# Estimates from a network trained on simulations for possibly hypothetical materials

formula, symmetry, case, method, remark, result
NiAl(110) on Si2N2O(110) (sinoite structure), -, -, ML-r2SCAN+rVV10, this method failed a lab check, work of separation 1.73 J/m²
Cr3Cu8F32Sc, P4/mmm, -, ML-r²SCAN, without LO-TO splitting, highest zone-center phonon 640 cm-1
Ag7CdO24Ta7Zr, R3, -, ML-r2SCANh, -, static dielectric constant 73
In0.3125Ga0.6875As0.1875P0.8125/Al0.25Ga0.75As0.25P0.75 on InP(001), -, -, ML-HSE06 + spin-orbit coupling, this method failed a lab check, electron barrier from the first layer into the second 0.02 eV
Au5GaMg2, Pbam, -, ML-r²SCAN, -, bulk modulus 115 GPa
HoNiGe3, Cmmm, (100) surface, ML-RPBE, -, adsorption energy of H by RPBE -0.25 eV
BaLaZnNbO6, P1, -, ML-r²SCAN, -, electronic permittivity 4.82
Li3NbSe4 (100) surface, P-43m, -, an ML model of the study of adsorption in HSE06+D4 (starting from r2SCAN+rVV10's structures), -, adsorption energy of H by HSE06+D4 0.89 eV
glassy Ge39As14Se47, -, -, ML-r2SCAN+D3, a learned potential made the glass, formation energy -0.09 eV/atom
BiCaIMg, P-3m1, -, ML-r2SCAN+rVV10, -, shear modulus 13.1 GPa
SrCa3Hf3TiN8, I41/amd, -, "ML-r2SCAN, quasi-harmonic to first order", -, mean linear thermal expansion at 300 K by r2SCAN 9.8 10⁻⁶/K
GaAs0.5625Sb0.4375/In0.375Al0.625As on Si0.5Ge0.5(001), -, -, ML-HSE06 + spin-orbit coupling, this method failed a lab check, electron barrier from the first layer into the second -0.02 eV